Estimates, from a fitted model

Each compound, then its ML-estimated band gap [eV]
Pr0.01Gd1.99SO2 4.6
BaCdBiBr [P4/nmm, No. 129] 0.73
GdCuTeO 2.2
CsNa(FSe4)2 2.0
Tl2Pt0.2Pd0.8S8 1.5
LuAsS3 2.0
Y0.92ScCu0.08C2O7 4.2
ZnO0.38S0.62 3.0
HfNi0.98Ga0.02Sn 0.49
Ba0.49Ca0.51TiO3 [R3m] 3.5
Cs2Sn(ZrSe3)2 1.1
Cd1.8Zn0.2Bi2S5 1.5
CsMg2Ta3O10 4.2
Na2S(IO3)6 4.1
Rb0.97Cs0.03I [Pm-3m, No. 221] 5.9
LiScPbO4 3.1
CsFeTe2O6 2.6
K2Ca2Se3O12 [P2_12_12_1, No. 19] 4.8
Mg2Ti2NiO8 2.3
SrRb2Ta2O7 3.8
Li0.4Zn0.5In0.5Ge1.6N3 2.8
BeSnSb2 0.52
CsSbMgS3 [Cmcm, No. 63] 2.5
Ba2YAg5O6 2.2
K2SiWO6 3.7
CsCd0.95Hg0.05AsS3 2.6
PbSbO2I0.25N0.75 [I4/mmm, No. 139] 2.3
Cr0.6Sc0.4SiTe3 0.41
PrV1.95P0.05LaO8 3.3
Cs0.1Rb0.9SnCl3 3.4
CsNaTe0.9Se0.1 [Pnma, No. 62] 2.7
Eu2SnO2S3 1.7